Within ML-r²SCAN, monoclinic Ni2Cu8Zn in #12 is found to have a phonon-limited resistivity at 300 K of 3.6 μΩ cm.
Within ML-GGA-PBEsol, orthorhombic LaRhB4 in #55 is found to have a phonon-limited resistivity at 300 K of 49 μΩ cm.
Within ML-r²SCAN, hexagonal YMg2 in #191 is found to have a phonon-limited resistivity at 300 K of 25 μΩ cm.
Within ML-r²SCAN, Mg2Al2Ge2PdRh2 in P3m1 is found to have a phonon-limited resistivity at 300 K of 16 μΩ cm.